ML estimates for possibly hypothetical materials (not first-principles results):

Task: estimate the ML-r2SCAN+rVV10 result for trigonal Mo2S5 in No. 143.
Answer: formation enthalpy -0.77 eV per atom

Task: estimate the ML-HSE result for a-Ta-Si-Y-Ti-O-N (cation ratio Ta:Si:Y:Ti = 45:32:14:9, N/(N+O) = 0.31) (remark: a learned potential made the glass).
Answer: predicted electronic gap counting tail states 3.36 eV

Task: estimate the ML-r²SCAN result for monoclinic Zr12Nb3In2N12 in No. 10.
Answer: plasma energy 2.92 eV

Task: estimate the ML-r2SCAN with HSE06 band edges result for a vacancy on the antimony sublattice in orthorhombic CaSiSb2 in No. 33 (in the growth limit that most favours this defect) (remark: further charges may be stable).
Answer: formation energy (EF = Eg/2) 1.67 eV

Task: estimate the ML-r2SCAN+rVV10 result for a-Si0.025C0.975:H (19 at.% H, ρ = 2.087 g/cm³) (remark: a learned potential made the glass).
Answer: Young's modulus E 206 GPa

Task: estimate the ML-r²SCAN result for MgCo2B6 in Immm.
Answer: formation enthalpy -0.12 eV per atom

Q: What does ML-r²SCAN give for Sr2La4Y5Zr10Co3 in Pbam?
A: The plasma energy is 1.69 eV.

Task: estimate the ML-r²SCAN result for rhombohedral Bi3O4Cl in No. 160.
Answer: static dielectric constant 31.1

Q: What does ML-r²SCAN give for Ge3V2O3S4 in P63 (at 300 K)?
A: The κ_lat without phonon-isotope scattering is 2.82 W/m-K.

Task: estimate the ML-r²SCAN result for monoclinic Mn5S8 in No. 12.
Answer: B0 49.7 GPa

Task: estimate the ML-r²SCAN result for a (131)-oriented monoclinic RhSbS4 surface in No. 12.
Answer: ionization potential (IP) 5.90 eV

Q: What does ML-r2SCAN with HSE06 band edges give for Cu on Mg's site in SrMg2S3 in P-3m1 (in the growth that favours it most) (remark: further charges may be stable)?
A: The formation energy (EF = Eg/2) is 0.62 eV.